Crystal; Space group; Case; Functional; Remark; Result
Cs2Na2Ti2Te3Se3; P2_1; -; ML-r2SCAN+rVV10; -; mean electron mass 2.67 m_e
amorphous Se64Ba36 oxide; -; -; ML-r2SCAN with HSE06's shift; "a learned potential made the glass; this method failed a lab check"; predicted Tauc gap 4.64 eV
ZrFe5Ge; Pmn21; Fe and Ge on each other's sites, charge: 0; ML-DFT-r2SCAN; -; energy to exchange two nearby atoms 0.64 eV
Al2Zn2Sn; Cmmm; -; ML-DFT-r2SCAN; -; plasma frequency 9.06 eV
amorphous Ga63Au26Y11 oxide; -; -; ML-DFT-r2SCAN; a learned potential made the glass; static dielectric constant 13.3
Na4Pu2OCl10; I4/mmm; -; ML-r2SCAN+rVV10; -; mean electron mass 24.0 m_e
Cs2LaNdTi3O10; P-1; -; ML-r2SCAN+U; without LO-TO splitting; top optical phonon 855 cm-1
TlFeS2; C2/m; -; ML-r2SCAN+rVV10 and HSE06; -; electronic permittivity 7.04
HfZrO (11-1); P2_1/c; -; ML-DFT-r2SCAN; -; surface energy 1.97 J/m2
Si0.25Ge0.71875Sn0.03125/Si1−xSnx (x = 0.125), (001) orientation, at the in-plane lattice constant of Si0.5Ge0.5; -; -; ML-HSE06 + spin-orbit coupling; this method failed a lab check; electron barrier from the first layer into the second -0.32 eV
1L-PdSe2 in contact with MoSi2(110); -; -; ML-r2SCAN+rVV10; -; unrelaxed work of separation 2.11 J/m²
RuGeS; P2_1/c; V_Ge; ML-DFT-HSE06; further charges may be stable; transition level above valence band (0/-1) 0.62 eV
CaZrxGe1−xO3 (x = 0.5)/LaxY1−xScO3 (x = 0.5), (001) orientation, at the in-plane lattice constant of BaTiO3; -; -; an ML model of a dielectric-dependent hybrid + spin-orbit coupling; this method failed a lab check; hole barrier from the first layer into the second -0.54 eV
LiMnFe6 (041); Pmmm; -; ML-DFT-r2SCAN; -; work function 3.89 eV
cubic SrPd2(100) on top of trigonal CaMg2Bi2(0001); -; -; ML-r2SCAN+rVV10 with HSE06 band edges; this method failed a lab check; electron barrier 0.66 eV
UPt6Pb; P4/mmm; -; ML-DFT-r2SCAN; -; plasma frequency 2.58 eV
cubic Ca(110) on top of orthorhombic Ca2Ga2O5(010), coincidence cell 2; -; -; ML-r2SCAN+rVV10 with HSE06 band edges; this method failed a lab check; electron barrier 0.30 eV
Ba8Ta5Hg2O22; P4/mmm; (001) surface; ML-DFT-r2SCAN; -; surface energy 0.52 J/m2
Hf in Ni at 450 K; -; -; ML-DFT-r2SCAN; -; free energy of segregation to grain boundaries -0.91 eV
AuInSe2; I-42m; -; ML-r2SCAN+rVV10; without LO-TO splitting; top optical phonon 237 cm-1
SrMnCuTiO6; P4/mmm; -; ML-r2SCAN+U; -; shear modulus 105 GPa
C13H8Br3CuSb2O; Pc; -; ML-r2SCAN+rVV10; -; hole mass 4.6 m_e
ZrPt5Ir; C2/m; -; ML-DFT-r2SCAN; -; predicted band gap 0.00 eV
LaZn deposited on Si(001), with segregated Sr; -; -; ML-DFT-r2SCAN; -; interface energy -0.46 J/m²